A (116)-oriented surface of calcium iron zinc silicide (CaFeZnSi$_{2}$) (space group I$\bar{4}$m2) was studied in an ML model of the study of adsorption in HSE06+D4 (starting from r²SCAN's structures), where its adsorption energy of H by HSE06+D4 equals -0.58 eV.
Within ML-r2SCAN, Y-doped Pt at 550 K is found to have a free energy of segregation to grain boundaries of -0.73 eV.